{"compound": "NbRh3(100)/TaBO4(110) contact", "method": "ML-r2SCAN+rVV10 with HSE06 band edges", "remark": "this method failed a lab check", "n-type Schottky barrier height [eV]": 1.21}
{"compound": "PrMg(100)/CaO(100) contact", "method": "ML-r2SCAN+rVV10 with HSE06 band edges", "remark": "this method failed a lab check; 4f levels left out", "n-type Schottky barrier height [eV]": 0.94}
{"compound": "Ni3Sn4(001)/IrP3(100) contact", "method": "ML-r2SCAN+rVV10 with HSE06 band edges", "remark": "this method failed a lab check", "n-type Schottky barrier height [eV]": 1.11}
{"compound": "P-3m1 HfTe2(0001) on F-43m AlAs(111)A, fit 2", "method": "ML-r2SCAN+rVV10 with HSE06 band edges", "remark": "this method failed a lab check", "n-type Schottky barrier height [eV]": 1.65}
{"compound": "Im-3m Nb(110) on Fm-3m Rb2PtCl6(110)", "method": "ML-r2SCAN+rVV10 with HSE06 band edges", "remark": "this method failed a lab check", "n-type Schottky barrier height [eV]": 0.45}
{"compound": "P4/mmm MnPt(001) on P3121 AlAsO4(0001)", "method": "ML-r2SCAN+rVV10 with HSE06 band edges", "remark": "this method failed a lab check", "n-type Schottky barrier height [eV]": 1.03}
{"compound": "TmIn3(111)/SrY2O4(100) contact", "method": "ML-r2SCAN+rVV10 with HSE06 band edges", "remark": "this method failed a lab check; 4f levels left out", "n-type Schottky barrier height [eV]": 1.91}
{"compound": "TiAl(110)/MgMoN2(10-12) contact, lattice match 2", "method": "ML-r2SCAN+rVV10 with HSE06 band edges", "remark": "this method failed a lab check", "n-type Schottky barrier height [eV]": 1.05}
{"compound": "Ag(111)/K2SiF6(111) contact", "method": "ML-r2SCAN+rVV10 with HSE06 band edges", "remark": "this method failed a lab check", "n-type Schottky barrier height [eV]": 4.55}
{"compound": "Pm-3n Nb3Sn(100) on P41212 TeO2(100)", "method": "ML-r2SCAN+rVV10 with HSE06 band edges", "remark": "this method failed a lab check", "n-type Schottky barrier height [eV]": 1.67}
{"compound": "ZrSi2(010)/AlN(10-10) contact", "method": "ML-r2SCAN+rVV10 with HSE06 band edges", "remark": "this method failed a lab check", "n-type Schottky barrier height [eV]": 2.35}
{"compound": "YB4(100)/Mg2Si(111) contact", "method": "ML-r2SCAN+rVV10 with HSE06 band edges", "remark": "this method failed a lab check", "n-type Schottky barrier height [eV]": 0.13}
{"compound": "Nb5Se4(110)/KTbS2(10-14) contact", "method": "ML-r2SCAN+rVV10 with HSE06 band edges", "remark": "this method failed a lab check; 4f levels left out", "n-type Schottky barrier height [eV]": 0.95}
{"compound": "IrSi(101)/BaO2(001) contact", "method": "ML-r2SCAN+rVV10 with HSE06 band edges", "remark": "this method failed a lab check", "n-type Schottky barrier height [eV]": 2.69}
{"compound": "P-3m1 Ti2O(0001) on P63mc ZnO(0001)B, fit 2", "method": "ML-r2SCAN+rVV10 with HSE06 band edges", "remark": "this method failed a lab check", "n-type Schottky barrier height [eV]": -0.14}
{"compound": "R3m NiS(10-11) on Fm-3m Na2Se(111)", "method": "ML-r2SCAN+rVV10 with HSE06 band edges", "remark": "this method failed a lab check", "n-type Schottky barrier height [eV]": 2.08}